# Output of a DFT surrogate for possibly hypothetical materials (not first-principles results)

[ML-DFT (r2SCAN)] amorphous SiO2/HfO2 gate stack with 50% Ce–50% Th oxide dipole layer (remark: a learned potential made the glass; this method failed a lab check; the HfO2 is largely crystalline): shift in threshold voltage = -0.46 V
[ML-DFT (r2SCAN)] amorphous SiO2/HfO2 gate stack with 75% Li–25% P oxide dipole layer (remark: a learned potential made the glass; this method failed a lab check; the HfO2 is largely crystalline): shift in threshold voltage = -0.78 V
[ML-DFT (r2SCAN)] amorphous SiO2/HfO2 gate stack with 75% Al–25% Mg oxide dipole layer (remark: a learned potential made the glass; this method failed a lab check; the HfO2 is largely crystalline): shift in threshold voltage = 0.01 V
[ML-DFT (r2SCAN)] amorphous SiO2/HfO2 gate stack with 75% V–25% Ba oxide dipole layer (remark: a learned potential made the glass; this method failed a lab check; the HfO2 is largely crystalline): shift in threshold voltage = -0.59 V
[ML-DFT (r2SCAN)] amorphous SiO2/HfO2 with an oxide layer of 50% Lu and 50% Cs (remark: a learned potential made the glass; this method failed a lab check; the HfO2 is largely crystalline): shift in threshold voltage = -1.09 V
[ML-DFT (r2SCAN)] amorphous SiO2/HfO2 with an oxide layer of 75% Ga and 25% Lu (remark: a learned potential made the glass; this method failed a lab check; the HfO2 is largely crystalline): shift in threshold voltage = 0.03 V
[ML-DFT (r2SCAN)] a-SiO2/TlO_x/a-HfO2 (remark: a learned potential made the glass; this method failed a lab check; the HfO2 is largely crystalline): shift in threshold voltage = -1.16 V
[ML-DFT (r2SCAN)] a-SiO2/a-HfO2 interface with Sc–Na oxide interlayer (cation ratio 50:50, total cation dose 10.9×10¹⁴ cm⁻²) (remark: a learned potential made the glass; this method failed a lab check; the HfO2 is largely crystalline): shift in threshold voltage = -0.96 V
[ML-DFT (r2SCAN)] amorphous SiO2/HfO2 gate stack with 75% Nb–25% Be oxide dipole layer (remark: a learned potential made the glass; this method failed a lab check; the HfO2 is largely crystalline): shift in threshold voltage = -0.12 V
[ML-DFT (r2SCAN)] amorphous SiO2/HfO2 with an oxide layer of 50% Sr and 50% Ho (remark: a learned potential made the glass; this method failed a lab check; the HfO2 is largely crystalline): shift in threshold voltage = -0.80 V
[ML-DFT (r2SCAN)] amorphous SiO2/HfO2 with an oxide layer of 50% Ba and 50% Zr (remark: a learned potential made the glass; this method failed a lab check; the HfO2 is largely crystalline): shift in threshold voltage = -0.86 V
[ML-DFT (r2SCAN)] amorphous SiO2/HfO2 gate stack with 75% V–25% Tc oxide dipole layer (remark: a learned potential made the glass; this method failed a lab check; the HfO2 is largely crystalline): shift in threshold voltage = -0.23 V
[ML-DFT (r2SCAN)] amorphous SiO2/HfO2 gate stack with 75% Nb–25% Sn oxide dipole layer (remark: a learned potential made the glass; this method failed a lab check; the HfO2 is largely crystalline): shift in threshold voltage = -0.22 V
[ML-DFT (r2SCAN)] amorphous SiO2/HfO2 with an oxide layer of 50% Ca and 50% V (remark: a learned potential made the glass; this method failed a lab check; the HfO2 is largely crystalline): shift in threshold voltage = -0.46 V
[ML-DFT (r2SCAN)] amorphous SiO2/HfO2 with an oxide layer of 75% Sn and 25% V (remark: a learned potential made the glass; this method failed a lab check; the HfO2 is largely crystalline): shift in threshold voltage = -0.08 V
[ML-DFT (r2SCAN)] amorphous SiO2/HfO2 gate stack with 75% Mo–25% Ca oxide dipole layer (remark: a learned potential made the glass; this method failed a lab check; the HfO2 is largely crystalline): shift in threshold voltage = -0.42 V
[ML-DFT (r2SCAN)] amorphous SiO2/HfO2 gate stack with 50% Ho–50% Yb oxide dipole layer (remark: a learned potential made the glass; this method failed a lab check; the HfO2 is largely crystalline): shift in threshold voltage = -0.32 V
[ML-DFT (r2SCAN)] amorphous SiO2/HfO2 with an oxide layer of 50% Tm and 50% Y, at 3.6×10¹⁴ cations/cm² (remark: a learned potential made the glass; this method failed a lab check; the HfO2 is largely crystalline): shift in threshold voltage = -0.32 V
[ML-DFT (r2SCAN)] amorphous SiO2/HfO2 gate stack with 75% Ga–25% Th oxide dipole layer (remark: a learned potential made the glass; this method failed a lab check; the HfO2 is largely crystalline): shift in threshold voltage = 0.02 V
[ML-DFT (r2SCAN)] amorphous SiO2/HfO2 gate stack with 75% Ag–25% Nd oxide dipole layer (remark: a learned potential made the glass; this method failed a lab check; the HfO2 is largely crystalline): shift in threshold voltage = -0.89 V
[ML-DFT (r2SCAN)] amorphous SiO2/HfO2 gate stack with 75% Li–25% Ba oxide dipole layer (remark: a learned potential made the glass; this method failed a lab check; the HfO2 is largely crystalline): shift in threshold voltage = -1.07 V
[ML-DFT (r2SCAN)] amorphous SiO2/HfO2 with an oxide layer of 50% Al and 50% Tc (remark: a learned potential made the glass; this method failed a lab check; the HfO2 is largely crystalline): shift in threshold voltage = -0.04 V
[ML-DFT (r2SCAN)] amorphous SiO2/HfO2 gate stack with 75% La–25% Th oxide dipole layer (remark: a learned potential made the glass; this method failed a lab check; the HfO2 is largely crystalline): shift in threshold voltage = -0.58 V
[ML-DFT (r2SCAN)] amorphous SiO2/HfO2 gate stack with 50% Mg–50% Zr oxide dipole layer (remark: a learned potential made the glass; this method failed a lab check; the HfO2 is largely crystalline): shift in threshold voltage = -0.19 V
[ML-DFT (r2SCAN)] amorphous SiO2/HfO2 gate stack with 75% Al–25% Ba oxide dipole layer (remark: a learned potential made the glass; this method failed a lab check; the HfO2 is largely crystalline): shift in threshold voltage = -0.40 V
[ML-DFT (r2SCAN)] amorphous SiO2/HfO2 gate stack with 75% Sn–25% In oxide dipole layer (remark: a learned potential made the glass; this method failed a lab check; the HfO2 is largely crystalline): shift in threshold voltage = -0.04 V
[ML-DFT (r2SCAN)] amorphous SiO2/HfO2 interface with 10.9×10¹⁴ boron atoms per cm² added as an oxide layer (remark: a learned potential made the glass; this method failed a lab check; the HfO2 is largely crystalline): shift in threshold voltage = -0.14 V
[ML-DFT (r2SCAN)] amorphous SiO2/HfO2 with an oxide layer of 50% Li and 50% Sm (remark: a learned potential made the glass; this method failed a lab check; the HfO2 is largely crystalline): shift in threshold voltage = -0.70 V
[ML-DFT (r2SCAN)] amorphous SiO2/HfO2 with an oxide layer of 50% Ge and 50% V (remark: a learned potential made the glass; this method failed a lab check; the HfO2 is largely crystalline): shift in threshold voltage = -0.18 V
[ML-DFT (r2SCAN)] amorphous SiO2/HfO2 gate stack with 75% Sn–25% Sm oxide dipole layer (remark: a learned potential made the glass; this method failed a lab check; the HfO2 is largely crystalline): shift in threshold voltage = -0.14 V
[ML-DFT (r2SCAN)] amorphous SiO2/HfO2 with an oxide layer of 50% Ca and 50% Sc (remark: a learned potential made the glass; this method failed a lab check; the HfO2 is largely crystalline): shift in threshold voltage = -0.52 V
[ML-DFT (r2SCAN)] amorphous SiO2/HfO2 with an oxide layer of 50% Tl and 50% Nb (remark: a learned potential made the glass; this method failed a lab check; the HfO2 is largely crystalline): shift in threshold voltage = -0.64 V